Estimates for ideal, clean interfaces

Task: estimate the ML-predicted r²SCAN+rVV10 result for Ba2TiO4(001) [P21/c] on a CaZnF4(101) [I41/a] substrate.
Answer: work of interfacial separation 1 J/m2

Q: What does ML-predicted r²SCAN+rVV10 give for I4/mmm In(110) on Pm-3n Mo3Ge(100)?
A: The work of interfacial separation is 2.7 J/m2.

Task: estimate the ML-predicted r²SCAN+rVV10 result for CdZnTe2(100) [P-4m2] [zincblende (110)] on an OsAl2(001) [I4/mmm] substrate.
Answer: work of interfacial separation 0.9 J/m2

Task: estimate the ML-predicted r²SCAN+rVV10 result for V5Si3(100) [I4/mcm] on a Ba2SnO4(001) [I4/mmm] substrate (remark: this method failed a lab check: work of separation).
Answer: work of interfacial separation 1.5 J/m2

Task: estimate the ML-predicted r²SCAN+rVV10 result for Sr2NI(0001) [R-3m] on a Si(111) [Fd-3m] substrate.
Answer: work of interfacial separation 0.7 J/m2

Q: What does ML-predicted r²SCAN+rVV10 give for P63/mmc Co(0001) on P63/mcm Ti5Si3(10-11)?
A: The work of interfacial separation is 4.1 J/m2.

Task: estimate the ML-predicted r²SCAN+rVV10 result for Ti(0001) [P63/mmc] on a ZrAl3(101) [I4/mmm] substrate.
Answer: work of interfacial separation 3.8 J/m2

Q: What does ML-predicted r²SCAN+rVV10 give for I41md NbAs(001) on P6/mmm YCo5(0001)?
A: The work of interfacial separation is 4 J/m2.